# Approximate values from a learned model for possibly hypothetical materials

Compound & Functional & Remark & Predicted optical band gap (Tauc) [eV] \\
\hline
amorphous P₀.₅₉Bi₀.₄₁O₂.₀₉ & ML-r2SCAN with HSE06's shift & a learned potential made the glass; this method failed a lab check & 4.62 \\
amorphous strontium silicon oxynitride (Si/(Sr+Si) = 0.47, N/(N+O) = 0.2) & ML-r2SCAN with HSE06's shift & a learned potential made the glass; this method failed a lab check & 4.61 \\
amorphous Zr58Si25Hf17 oxynitride with 49% N & ML-r2SCAN with HSE06's shift & a learned potential made the glass; this method failed a lab check & 3.32 \\
amorphous Hf₀.₅₈Al₀.₂₃Mg₀.₁₁Si₀.₀₈O₁.₇₇₅ & ML-r2SCAN with HSE06's shift & a learned potential made the glass; this method failed a lab check & 5.71 \\
amorphous Sn₀.₇₆Zr₀.₁₉In₀.₀₅O₁.₉₈ & ML-r2SCAN with HSE06's shift & a learned potential made the glass; this method failed a lab check & 2.84 \\
amorphous Ti₀.₅Hf₀.₃Y₀.₂O₁.₉ & ML-r2SCAN with HSE06's shift & a learned potential made the glass; this method failed a lab check & 4.27 \\
amorphous silicon magnesium oxynitride (Mg/(Si+Mg) = 0.14, N/(N+O) = 0.5) & ML-r2SCAN with HSE06's shift & a learned potential made the glass; this method failed a lab check & 5.15 \\
amorphous Ga₀.₀₇In₀.₀₂As₀.₅₁Se₀.₄ & ML-r2SCAN with HSE06's shift & a learned potential made the glass; this method failed a lab check & 1.21 \\
amorphous Zr59Al29B12 oxide & ML-r2SCAN with HSE06's shift & a learned potential made the glass; this method failed a lab check & 5.28 \\
amorphous Ti₀.₇Zr₀.₁Sr₀.₁In₀.₁O₁.₈₅ & ML-r2SCAN with HSE06's shift & a learned potential made the glass; this method failed a lab check & 4.13 \\
amorphous Sn₀.₆₁Si₀.₃₉O₂ & ML-r2SCAN with HSE06's shift & a learned potential made the glass; this method failed a lab check & 3.16 \\
amorphous Hf74Al26 oxynitride with 19% N & ML-r2SCAN with HSE06's shift & a learned potential made the glass; this method failed a lab check & 4.13 \\
amorphous Ta75Ti17Bi8 oxide & ML-r2SCAN with HSE06's shift & a learned potential made the glass; this method failed a lab check & 4.36 \\
amorphous Ge₀.₂Sb₀.₄₄Se₀.₃₆ & ML-r2SCAN with HSE06's shift & a learned potential made the glass; this method failed a lab check & 0.47 \\
amorphous Al₀.₇₂Hf₀.₂₃Si₀.₀₅O₁.₆₄ & ML-r2SCAN with HSE06's shift & a learned potential made the glass; this method failed a lab check & 5.96 \\
amorphous Ga₀.₂₇Ge₀.₃₂Te₀.₃₂Se₀.₀₉ & ML-r2SCAN with HSE06's shift & a learned potential made the glass; this method failed a lab check & 0.75 \\